ML-r2SCAN gives Mg5TeSe3S in P-1 a ZPVE of 32.9 meV per atom.
ML-r2SCAN predicts that orthorhombic bismuth trifluoride has a ZPVE of 38.2 meV per atom.
ML-r2SCAN predicts that LiRa2TcO6 in P-3 has a ZPVE of 57.1 meV per atom.
ML-r²SCAN+rVV10 gives Sb2TeS2 in R-3m a ZPVE of 23.3 meV per atom.
ML-r²SCAN+rVV10 predicts that GeSn4Te5 in Immm has a ZPVE of 15.1 meV per atom.
ML-r2SCAN gives CsGa4N7 in Pnma a ZPVE of 79 meV per atom.
ML-r2SCAN predicts that Sc3PtO6 in P21/m has a ZPVE of 67.2 meV per atom.
ML-r2SCAN gives Sr2NbN3 in C2/c a ZPVE of 57.5 meV per atom.
ML-r2SCAN gives Sr2BeB6O12 in P-1 a ZPVE of 115 meV per atom.
ML-r2SCAN predicts that InAsF6 in R-3 has a ZPVE of 54.3 meV per atom.
ML-r2SCAN gives HfGaAg2 in Cmmm a ZPVE of 22.1 meV per atom.
ML-r2SCAN gives Ba2SiO3(TeO3) in R3 a ZPVE of 61.7 meV per atom.